Values estimated by a neural network (not first-principles results)

We ran ML-r²SCAN on LiAg<sub>7</sub>Zn<sub>16</sub>Al<sub>8</sub>O<sub>32</sub> (space group I-42m) and found that its m<sub>e</sub>* is 0.4 m0.